## CuLa4Ru2 in Cm, No. 8
ML-DFT-r2SCAN results
G: 14.6 GPa

## C6H8N2O4 in P21/c, No. 14
ML-DFT-r2SCAN results
effective mass of electrons: 4.6 m0

## amorphous H58Zn14Ni10Ti18 at 1.831 g/cm³
ML-DFT-r2SCAN results
remark: a learned potential made the glass
static relative permittivity ε_r: 14.3

## Mg2NTi2 in P-3m1, No. 164
ML-DFT-r2SCAN results
bare plasma frequency ω_pl: 3.81 eV

## C14H16N6O4 in P21, No. 4, C antisite on the H site (CH)
ML-DFT-HSE06 results
remark: further charges may be stable
(0/-) CTL above the VBM: 2.90 eV

## Cs4SnTe4 in P-43m, No. 215
ML-DFT-r2SCAN results
high-frequency dielectric constant ε_∞ (r2SCAN): 4.08

## BCu2Se3 in Cc, No. 9
ML-HSE06+D3 results
estimated E_gap: 0.00 eV

## AlGdO3 in Pnma, No. 62, (121) surface plane
ML-r2SCAN+U results
ionization potential: 6.69 eV

## ClGe2LaO7Pb in Cc, No. 9
ML-r2SCANh results
electronic dielectric constant: 3.66

## Hf2O20Pb3Sn3Zn2 in C2, No. 5
ML-r2SCAN, quasi-harmonic to first order results
r2SCAN-calculated average linear thermal expansivity at T = 300 K: 5.7 10⁻⁶/K

## Ga2P4SiZn in I-42m, No. 121, P–Zn antisite pair, charge: 0
ML-r2SCAN+rVV10 results
E_f (close antisite pair): 2.99 eV

## Cu3FeMn in P4132, No. 213, Cu–Mn antisite pair, charge: 0
ML-DFT-r2SCAN results
E_f (close antisite pair): -0.08 eV

## FeScNb2C2 in P63/mmc, (10-10) surface
ML-DFT (LDA) results
work function φ: 3.97 eV

## BeCdMg2Te4 in Pmn21, No. 31, carriers: holes
ML-HSE06 with spin-orbit coupling where it matters, averaged at 300 K, over all directions results
average hole effective mass (HSE06): 0.68 m0

## CaO6RhTe in P-31c, No. 163, (10-12) surface plane, from the bulk band edges
ML-DFT-HSE06 results
ionization potential: 7.16 eV

## ordered AgI0.25Cl0.75 in I-42m, No. 121
ML-r2SCAN+rVV10 results
effective mass of electrons: 0.28 m0